Estimates, from a fitted model

For each compound: ML-estimated band gap [eV]; ML-estimated static permittivity; ML-estimated bulk modulus [GPa]; ML-estimated room-temperature thermal conductivity [W/(m K)]
YbAs5O14 4.05 8 63 3.95
LaZn2F7Pd 3.89 10 78 1.36
Zn1.84Cd1.16P2 1.05 24 69 2.11
Pr1.84La0.16TeO6 3.88 16 130 2.41
AgCuIn2S4 1.54 10 59 2.06
lithium hexafluorosilicate 11.89 6.0 42 3.92
Cs3Sb1.62Bi0.38Cl9 2.84 12 14 0.329
KLi(PSe4)2 2.19 9 16 0.92
InP0.7Sb0.3 0.82 14 62 8.7
Cu0.8Li0.2AsSe2 1.46 16 36 1.15
NaCrTe1.94Se0.06 0.55 15 36 1.44
NiHg3(SCl2)2 2.17 11 25 0.55
germanium diphosphide 1.47 15 42 13.1
HfMn0.145Se0.6S1.4 1.40 21 47 3.54
CsSn3As3 0.85 18 23 1.08
Y0.9Tm0.1TlSe2 1.50 23 42 0.99